Approximate values: calculated results with some random noise added.

We report the approximate DFT-r2SCAN shift in band alignment of Al0.25Ga0.75N with respect to GaN for Te incorporated on the N sublattice at the Al0.25Ga0.75N-on-GaN(0001) interface (2.85×10¹⁴ atoms/cm²) as about 0.16 eV.
For As incorporated on the N sublattice at the Al0.25Ga0.75N-on-GaN(0001) interface (2.85×10¹⁴ atoms/cm²), the shift in band alignment of Al0.25Ga0.75N with respect to GaN expected from approximate DFT-r2SCAN is -0.21 eV.
The approximate DFT-r2SCAN data give the shift in band alignment of AlAs with respect to GaAs for P incorporated on the As sublattice at the AlAs-on-GaAs(001) interface (1.56×10¹⁴ atoms/cm²) as about -0.01 eV.
[approximate DFT-r2SCAN] The shift in band alignment of In0.5Al0.5As with respect to InP for Fe in place of Al or In at the interface of In0.5Al0.5As on InP(001) (1.43×10¹⁴ per cm²) is about 0.0 eV.
